# ML estimates for materials that may not exist

TiVMoPt in F-43m / ML-r2SCAN / plasma frequency 3.32 eV
Sc2Al6InBiAu in P4/mmm / ML-r2SCAN / plasma frequency 4.53 eV